Surrogate-model predictions.

compound, symmetry, case, functional, remark, result
amorphous Y0.8Zr0.2O0.97N0.42 on GaN, -, -, ML-r2SCAN with hybrid band edges, a learned potential made the glass; this method failed a lab check, electron injection barrier 0.95 eV
Tl(0001) bonded to B-type pentoxide-type Nb2O5(111), -, -, ML-r2SCAN+rVV10, this method failed a lab check, reversible work per unit area to separate the interface into two free surfaces 0.50 J m-2
O4Sr2Ti(001) slab, "I4_1/acd, tetragonal", -, ML-DFT-r2SCAN, -, E_ads(H) from r2SCAN 0.51 eV
1L ZrS3/Os(0001) interface, -, -, ML-r2SCAN+rVV10, -, unrelaxed work of separation W_sep 2.80 J m-2
"(Sr,P)Ox-inserted amorphous SiO2/HfO2 (inserted cations: 75% Sr, 25% P)", -, -, ML-DFT-r2SCAN, a learned potential made the glass; this method failed a lab check; the HfO2 is largely crystalline, threshold-voltage change (ΔVTH) -0.944 V
PS5Zr4(100) slab, "C2/m, monoclinic", -, an ML model of the study of adsorption in HSE06 (starting from r2SCAN's structures), -, adsorption energy E_ads of H at the HSE06 level 0.36 eV
BL Cu2As4Se3Cl2, -, -, ML-r2SCAN+rVV10, this method failed a lab check, energy per unit area required to separate the layers 0.334 J m-2
AlGa2Ge3Sn3, "I4mm, tetragonal", -, ML-DFT-r2SCAN, -, predicted bandgap 0.00 eV
In3LaY2, "P4/mmm, tetragonal", -, "ML-r2SCAN, quasi-harmonic to first order", -, mean linear thermal expansion coefficient at 300 K from r2SCAN 13.5 10⁻⁶/K
BaCuFSe, "P4/nmm, tetragonal", substitutional samarium on the copper site, ML-r2SCAN with HSE06 band edges, further charges may be stable; 4f levels left out, acceptor ionization energy (0/−1) 2.15 eV
As2La, "Cc, monoclinic", "substitutional carbon on the arsenic site, under the most favorable growth conditions for the defect", ML-r2SCAN with HSE06 band edges, further charges may be stable, E_form (EF at midgap) 3.56 eV
Hg4TeSe, P41212, (112) surface, ML-DFT-r2SCAN, -, surface energy per unit area 0.16 J m-2